Estimates, from a fitted model

# ML-estimated band gap [electronvolts]; ML-estimated bulk modulus [gigapascals]; ML-estimated isotropic shear modulus [GPa]
Mg$_{0.87}$Cd$_{0.2}$Ga$_{1.94}$O$_{4}$, 4.79 180 79
Ba3In2(AsO4)4, 3.55 65 34
R$\bar{3}$m NiCl$_{1.8}$Br$_{0.2}$, 3.24 25.7 14
CsSb$_{0.92}$As$_{0.08}$O$_{2}$, 3.06 23.2 11
SbPRu, 0.59 144 110
Ba$_{3}$B$_{4}$O$_{9}$, 5.82 54 20
ScKSe$_{3}$, 1.47 30.4 16
Tl2SeCl6, 2.52 20.4 9
CaNdTeO, 1.51 65 32
Ag$_{2}$Cr$_{2}$Ca$_{2}$SbAs$_{3}$, 0.35 60 34
Hg$_{6}$Cd$_{4}$Eu$_{5}$Sb$_{10}$, 0.29 40.7 19
ScHo$_{2}$LiSe$_{2}$O$_{9}$, 4.66 79 39
Na$_{5.82}$K$_{0.18}$Si$_{2}$Se$_{7}$, 2.89 23.4 10
Ag$_{2}$FeH$_{4}$Se$_{2}$O$_{10}$, 2.45 47.1 17
Cs0.01KRb0.99As2Se8, 1.91 15.0 8
P42/nmc Cd3Sb0.7P1.3, 0.34 56 20
RbPd2P3O12, 1.91 48.1 35
Pmma CuGe$_{0.25}$Sn$_{0.75}$O$_{3}$, 2.82 88 49
Si$_{0.8}$Hf$_{0.2}$O$_{2}$, 7.29 93 54
AgDyTe2, 1.17 45.0 22
Sr3Er2(PS4)4, 3.14 38.1 18
CoHo6YbO12, 3.17 159 70
P4$_{2}$/mnm Si$_{0.53}$Ti$_{0.47}$O$_{2}$, 3.48 243 150
P$\bar{6}$ NaEr$_{0.4}$Gd$_{0.6}$F$_{4}$, 9.22 73 32